At the ML model of a learned potential level, amorphous Si55Y37Al8 oxynitride with 35% N shows a ρ of 3.79 g/cm3.
According to an ML model of a learned potential, amorphous As15Te74Se11 has a ρ of 5.53 g/cm3.
At the ML model of a learned potential level, Si0.62Al0.38O0.924N0.591 glass shows a ρ of 2.77 g/cm3.
At the ML model of a learned potential level, 34.2Al2O3-38.9TiO2-26.8SiO2 glass (mol%) shows a ρ of 3.11 g/cm3.
According to an ML model of a learned potential, 58.4SrO-29.2SiO2-12.4Ta2O5 glass (mol%) has a ρ of 4.87 g/cm3.
At the ML model of a learned potential level, Ge29As44Te27 glass shows a ρ of 5.04 g/cm3.
At the ML model of a learned potential level, 57.3SiO2-18.5Sc2O3-8.9Al2O3-15.3TiO2 glass (mol%) shows a ρ of 2.83 g/cm3.
According to an ML model of a learned potential, 29Ta2O5-31.9MgO-15.9Sc2O3-23.2SiO2 glass (mol%) has a ρ of 5.31 g/cm3.
According to an ML model of a learned potential, Si0.85Ta0.15O1.535N0.36 glass has a ρ of 3.22 g/cm3.
According to an ML model of a learned potential, Si22Se78 glass has a ρ of 3.39 g/cm3.
According to an ML model of a learned potential, amorphous Al56Si30Sr14 oxide has a ρ of 2.91 g/cm3.
According to an ML model of a learned potential, As11Sc11Te52S26 glass has a ρ of 4.75 g/cm3.
According to an ML model of a learned potential, amorphous Si41Sb15Se44 has a ρ of 3.75 g/cm3.
According to an ML model of a learned potential, amorphous Ge9Te91 has a ρ of 5.66 g/cm3.
At the ML model of a learned potential level, 58.7MgO-19.8Y2O3-16.8SiO2-4.8TiO2 glass (mol%) shows a ρ of 3.87 g/cm3.
At the ML model of a learned potential level, Ga22Te78 glass shows a ρ of 5.44 g/cm3.